ML-r2SCAN+rVV10 with HSE06 band edges gives AgCuS(001) grown on rhombohedral InSe(0001) a barrier height for holes going from AgCuS to InSe of 0.86 eV.

ML-r2SCAN+rVV10 with HSE06 band edges gives CaCl$_2$(010) grown on SiO$_2$(001) [P4$_1$2$_1$2] a barrier height for holes going from CaCl$_2$ to SiO$_2$ of 1.56 eV.

ML-r2SCAN+rVV10 with HSE06 band edges predicts that Ca$_2$SnO$_4$(101) grown on Cu$_2$CdSiSe$_4$(010) has a barrier height for holes going from Ca$_2$SnO$_4$ to Cu$_2$CdSiSe$_4$ of -1.90 eV.

ML-r2SCAN+rVV10 with HSE06 band edges predicts that AlP(100) grown on In$_2$O$_3$(100) has a barrier height for holes going from AlP to In$_2$O$_3$ of 2.16 eV.

ML-r2SCAN+rVV10 with HSE06 band edges gives P-4m2 Ga2AsP(001) [zincblende (100)] on Cmcm Ta3N5(001) a barrier height for holes going from Ga$_2$AsP to Ta$_3$N$_5$ of 1.31 eV.

ML-r2SCAN+rVV10 with HSE06 band edges predicts that Pb$_2$ZrTiO$_6$(110) [perovskite (100)] grown on MoO$_3$(100) has a barrier height for holes going from Pb$_2$ZrTiO$_6$ to MoO$_3$ of 2.66 eV.

ML-r2SCAN+rVV10 with HSE06 band edges gives AlF$_3$(01$\bar{1}$2) grown on CuBSe$_2$(110) a barrier height for holes going from AlF$_3$ to CuBSe$_2$ of -6.99 eV.

ML-r2SCAN+rVV10 with HSE06 band edges predicts that Pnma SrCO3(100) on P63/mmc WSe2(0001) has a barrier height for holes going from SrCO$_3$ to WSe$_2$ of -2.08 eV.

ML-r2SCAN+rVV10 with HSE06 band edges predicts that MgSb$_2$O$_6$(100) grown on MgTi$_2$O$_5$(001) has a barrier height for holes going from MgSb$_2$O$_6$ to MgTi$_2$O$_5$ of -1.14 eV.

ML-r2SCAN+rVV10 with HSE06 band edges predicts that Ba$_3$GeO(010) grown on Ar(111), lattice match 2 has a barrier height for holes going from Ba$_3$GeO to Ar of 7.04 eV.

ML-r2SCAN+rVV10 with HSE06 band edges predicts that CdP$_2$(100) grown on Ba$_3$V$_2$O$_8$(01$\bar{1}$5), lattice match 2 has a barrier height for holes going from CdP$_2$ to Ba$_3$V$_2$O$_8$ of 3.19 eV.

ML-r2SCAN+rVV10 with HSE06 band edges predicts that ZrS$_2$(0001) grown on Gd$_2$O$_3$(110) (remark: 4f levels left out) has a barrier height for holes going from ZrS$_2$ to Gd$_2$O$_3$ of -0.21 eV.

ML-r2SCAN+rVV10 with HSE06 band edges gives FeP$_2$(101) grown on Ca$_3$SnO(100) a barrier height for holes going from FeP$_2$ to Ca$_3$SnO of -1.32 eV.

ML-r2SCAN+rVV10 with HSE06 band edges gives Fm-3m CaS(100) on P63mc PbI2(0001) [4H polytype] a barrier height for holes going from CaS to PbI$_2$ of 1.21 eV.

ML-r2SCAN+rVV10 with HSE06 band edges predicts that P4/nmm NdSF(001) on I-42d ZnSnAs2(110) (remark: 4f levels left out) has a barrier height for holes going from NdSF to ZnSnAs$_2$ of -1.98 eV.

ML-r2SCAN+rVV10 with HSE06 band edges predicts that F-43m ThNiSn(100) on P4/nmm ThOTe(001) has a barrier height for holes going from ThNiSn to ThOTe of 0.57 eV.